Machine-learning estimates for real and hypothetical materials (not simulated directly).

When Ca3Co2O6 (space group C2/c) is calculated with ML-HSE, the refractive index n is 2.15.
When Al2InFeF12 (space group R3m) is calculated with ML-HSE, the refractive index n is 1.436.